Rough figures, taken from calculations and perturbed at random

| Formula | Symmetry | Case | Method | Transition level above valence band (0/-2) [eV] |
|---|---|---|---|---|
| polar orthorhombic HfO2 | Pca21 | Hf-site Y adjacent to Hf-site La | approximate DFT-HSE06 | 0.87 |